Formula  Space group  Case  Theory  Remark  Result
TiAlN₂(001) [P4/mmm] [rock salt (100)] on top of LaOF(001) [P4/nmm]  -  -  ML-r2SCAN+rVV10  this method failed a lab check  work of separation 1.4 J/m²
monoclinic Cs₆SrCoW₂O₁₁  #6  (11-2) face  ML-r²SCAN  -  surface energy 0.3 J/m²
trigonal VCd₆Bi₄S₁₄  #156  -  an ML model of an optimally tuned hybrid with spin-orbit coupling  -  predicted band gap 1.4 eV
orthorhombic Y₂NiB₁₀  #55  -  ML-r²SCAN  -  shear modulus 135 GPa
non-crystalline Ca–Te–Se (5 at.% Ca, 23 at.% Te and 72 at.% Se)  -  -  ML-r2SCAN+rVV10  a learned potential made the glass  formation energy 0.0 eV/atom
Cs2CrPu3O12  C2/m  at 300 K  ML-r2SCAN+U  -  isotopically pure lattice thermal conductivity 2.7 W/(m K)
non-crystalline Ga–Si–As–Te–Se (7 at.% Ga, 5 at.% Si, 37 at.% As, 13 at.% Te and 38 at.% Se)  -  -  ML-HSE06  a learned potential made the glass  predicted gap without tail states 1.9 eV
monoclinic Rb₃LaNp₂Te₆  #12  300 K  ML-r2SCAN+rVV10  -  isotopically pure lattice thermal conductivity 2.0 W/(m K)
monoclinic lithium niobate  #15  -  ML-r²SCAN  -  shear modulus 31 GPa
OsO2 on Cd2SeTe(110)  -  -  ML-r²SCAN  -  interface energy 0.0 J/m²
BaNiOTe  P63mc  (10-10) surface  ML-r2SCAN+U  -  ionization potential 4.2 eV
orthorhombic RhPd₅  #65  -  ML-r²SCAN  -  plasma frequency 5.9 eV
monoclinic Mg₂Sn₂As₃P  #5  -  ML-r²SCAN  -  static permittivity 12
rhombohedral Ni₁₅As₄P₆O₄₀  #160  nitrogen atom occupying an oxygen lattice site, under the most favorable growth conditions for the defect  ML-r2SCAN with HSE06 band edges  further charges may be stable  formation energy with Fermi level in mid gap 2.8 eV
AlPO₄(0001) [P3₁21]/Si(110) [Fd-3m] junction, coincidence cell 2  -  -  ML-r2SCAN+rVV10 with HSE06 band edges  -  valence offset (film less substrate) -4.3 eV
rhombohedral Y₂OTeF₂  #166  (10-17) face, from the bulk band edges  ML-r²SCAN  -  ionization potential 4.5 eV